Estimated by a model fitted to DFT

## SrSn (111)/YCu5 (11-21)
estimated r2SCAN+rVV10 results
work of separation: 1.71 J m-2

## LaNi2 (111)/hafnium digermanide (010)
estimated r2SCAN+rVV10 results
work of separation: 2.72 J m-2

## SrGeTeO6 (11-20)/beryllium oxide (10-10)
estimated r2SCAN+rVV10 results
work of separation: 1.11 J m-2

## neodymium monosulfide (100)/copper (110)
estimated r2SCAN+rVV10 results
work of separation: 1.64 J m-2

## manganese sulfide (100)/cadmium oxide (100)
estimated r2SCAN+rVV10 results
work of separation: 0.92 J m-2

## PdGa (100)/niobium-germanium (100)
estimated r2SCAN+rVV10 results
work of separation: 3.63 J m-2

## MgO2H2 (0001)/titanium dioxide (101) (P42/mnm)
estimated r2SCAN+rVV10 results
work of separation: 0.44 J m-2

## barium peroxide (001)/zinc germanium phosphide (100)
estimated r2SCAN+rVV10 results
work of separation: 1.93 J m-2

## Pm-3m CsHgF3(100) on Fm-3m SrSe(100)
estimated r2SCAN+rVV10 results
work of separation: 1.41 J m-2

## tungsten diboride (0001)/gallium germanium telluride (0001)
estimated r2SCAN+rVV10 results
remark: this method failed a lab check: work of separation
work of separation: 1.37 J m-2

## P-421c Pd4S(110) on I-42m Zr3GeO8(101)
estimated r2SCAN+rVV10 results
remark: this method failed a lab check: work of separation
work of separation: 1.6 J m-2

## Pm-3m KZnF3(100) on Fdd2 PtF4(100)
estimated r2SCAN+rVV10 results
work of separation: 0.52 J m-2

## tantalum diboride (10-11)/Sr4P2O (101)
estimated r2SCAN+rVV10 results
remark: this method failed a lab check: work of separation
work of separation: 1.26 J m-2

## Mo3B2 (100)/lanthanum indate (001)
estimated r2SCAN+rVV10 results
remark: this method failed a lab check: work of separation
work of separation: 2.91 J m-2

## R32 Ni3S2(21-31) on R-3m RbHoSe2(10-14)
estimated r2SCAN+rVV10 results
remark: this method failed a lab check: work of separation
work of separation: 0.75 J m-2

## zirconium monosilicide (010)/iridium monosilicide (011)
estimated r2SCAN+rVV10 results
work of separation: 2.8 J m-2